Estimates for ideal, clean interfaces

ML-estimated r2SCAN+rVV10 predicts that a hexagonal YGa2 (0001)/cubic zirconia (111) stack (remark: this method failed a lab check: work of separation) has a work of separation of 1.52 J/m².

ML-estimated r2SCAN+rVV10 gives an orthorhombic nickel monoboride (010)/orthorhombic arsenic pentoxide (100) stack (remark: this method failed a lab check: work of separation) a work of separation of 1.66 J/m².

ML-estimated r2SCAN+rVV10 gives an orthorhombic nickel diantimonide (101)/cubic barium oxide (100) stack (remark: this method failed a lab check: work of separation) a work of separation of 0.52 J/m².

ML-estimated r2SCAN+rVV10 gives I-42d ZnSnAs2(110) on Ama2 Sr2SnS4(010) a work of separation of 0.61 J/m².

ML-estimated r2SCAN+rVV10 gives a hexagonal cobalt (0001)/hexagonal hafnium (0001) stack a work of separation of 4.68 J/m².

ML-estimated r2SCAN+rVV10 predicts that a tetragonal ditantalum silicide (211)/orthorhombic ruthenium diboride (001) stack has a work of separation of 4.55 J/m².

ML-estimated r2SCAN+rVV10 gives a cubic HfIr3 (111)/hexagonal beryllium oxide (0001)B stack (remark: this method failed a lab check: work of separation) a work of separation of 2.13 J/m².

ML-estimated r2SCAN+rVV10 predicts that a tetragonal dihafnium silicide (001)/cubic rubidium calcium fluoride (110) stack (remark: this method failed a lab check: work of separation) has a work of separation of 1.12 J/m².

ML-estimated r2SCAN+rVV10 predicts that a cubic CuAu3 (111)/tetragonal molybdenum dioxide (100) stack has a work of separation of 0.87 J/m².

ML-estimated r2SCAN+rVV10 predicts that a cubic silver (100)/hafnium oxide (100) (Pca21) stack (remark: this method failed a lab check: work of separation) has a work of separation of 0.7 J/m².

ML-estimated r2SCAN+rVV10 predicts that R-3m B(11-20) on P-3m1 CaMg2As2(10-11) has a work of separation of 1.34 J/m².

ML-estimated r2SCAN+rVV10 gives I4/mmm TiH2(112) on P-3m1 Ni2In3(10-10) a work of separation of 2.63 J/m².

ML-estimated r2SCAN+rVV10 gives a cubic silver (110)/cubic copper (111) stack a work of separation of 2.35 J/m².

ML-estimated r2SCAN+rVV10 gives a cubic lithium (110)/tetragonal titanium aluminide (001) stack a work of separation of 2.26 J/m².

ML-estimated r2SCAN+rVV10 predicts that P4/mcc NbTe4(110) on Pm-3m MgPd(110) has a work of separation of 1.11 J/m².

ML-estimated r2SCAN+rVV10 predicts that a cubic neodymium monotelluride (100)/tetragonal TaNi2 (112) stack has a work of separation of 2.67 J/m².